These calculated values have been blurred a little, so none is exact

With approximate HSE06, we obtain for the nearest-neighbour pair of the Ba_Hf substitutional defect and Si on the Hf sublattice in monoclinic HfO2 (P21/c) (remark: the host may rearrange around Ba_Hf–Si_Hf(0); the host may rearrange around Ba_Hf(0)) a binding energy (positive if they attract) (between neutral defects) of 2.4 eV.
With approximate HSE06, we obtain for substitutional As on the Si sublattice paired with substitutional F on the O sublattice in alpha-quartz SiO2 a fixed-charge binding energy (q = -2) of 0.68 eV.
With approximate HSE06, we obtain for a vacancy on the Al sublattice paired with Mg occupying one Al site at nearest-neighbour distance in wurtzite AlN (remark: Mg_Al–v_Al(+2) can rearrange into a lower defect; the host may rearrange around Mg_Al–v_Al(+2); Mg_Al–v_Al can rearrange into a lower defect) a transition level below conduction band (+2/0) of 4.84 eV.
Calculations on N on O's site next to a vacancy of Al in corundum (Al2O3) with approximate HSE06 (remark: N_O–v_Al can rearrange into a lower defect) yield an energy of the -1/-3 transition above the valence band top of 3.51 eV.
With approximate HSE06, we obtain for the Ge_Zr-N_O pair in monoclinic ZrO2 (P21/c) a transition level above valence band (+3/+1) of 1.53 eV.
With approximate HSE06, we obtain for phosphorus substituting for carbon beside gallium on the silicon site in 4H-SiC (remark: at or just beyond a band edge in HSE06) a thermodynamic +1/0 level above the valence band of -0.2 eV.
With approximate HSE06, we obtain for the As_N-Fe_Ga pair in wurtzite GaN a fixed-charge binding energy for As_N(0) + Fe_Ga(-1) → As_N–Fe_Ga(-1) of 0.1 eV.
Calculations on a strontium atom occupying a hafnium site beside carbon replacing an oxygen atom in HfZrO4 (Pc) (an ordered alloy) with approximate HSE06 (remark: the host may rearrange around C_O–Sr_Hf(+2)) yield a distance of the +2/0 level below the conduction band of 2.72 eV.